According to ML-r2SCAN+rVV10, Pd₂Si(112̄1) with a Fe(110) overlayer (remark: this method failed a lab check) has an interface separation energy of 3.8 J/m^2.

At the ML-r2SCAN+rVV10 level, RuSi(110) with a Rh(001) overlayer (remark: this method failed a lab check) shows an interface separation energy of 4.9 J/m^2.

According to ML-r2SCAN+rVV10, WO₂(111) with a Rh(001) overlayer (remark: this method failed a lab check) has an interface separation energy of 2.6 J/m^2.

According to ML-r2SCAN+rVV10, CaO(110) with an Al₃Sc(111) overlayer (remark: this method failed a lab check) has an interface separation energy of 1.6 J/m^2.

According to ML-r2SCAN+rVV10, AlN(101̄0) with a Sr(111) overlayer (remark: this method failed a lab check) has an interface separation energy of 1.5 J/m^2.

At the ML-r2SCAN+rVV10 level, Na₂O(110) with a Cu₃Au(111) overlayer (remark: this method failed a lab check) shows an interface separation energy of 1.1 J/m^2.

According to ML-r2SCAN+rVV10, C49-structured TiSi₂(001) with a Mo(110) overlayer (remark: this method failed a lab check) has an interface separation energy of 4.5 J/m^2.

According to ML-r2SCAN+rVV10, Pt₂Si(100) with a Mo(110) overlayer (remark: this method failed a lab check) has an interface separation energy of 4.2 J/m^2.